These calculated values have been blurred a little, so none is exact

| Crystal | Symmetry | Case | Method | Remark | Result |
|---|---|---|---|---|---|
| monoclinic HfO₂ | - | oxygen-site fluorine neighboring hafnium-site titanium | approximate DFT-HSE06 | - | acceptor ionization energy (0/1-) 5.3 eV |
| beta-Ga₂O₃ | - | gallium-site tin neighboring interstitial hydrogen | approximate DFT-HSE06 | - | association energy for neutral defects (positive if bound) -0.14 eV |
| rock-salt MgO | Fm3̄m | interstitial germanium (Geᵢ) diffusion, neutral | approximate DFT-r2SCAN | - | migration energy in the (1 1 1) plane 0 eV |
| wurtzite GaN | P6₃mc | interstitial bromine (Brᵢ) diffusion, +1 charge state | approximate DFT-r2SCAN | In r2SCAN a form with the displaced host atom further from the guest, or the host further rearranged, lies up to 0.2 eV below the lowest compact form | migration energy in the (0 0 1) plane 1.35 eV |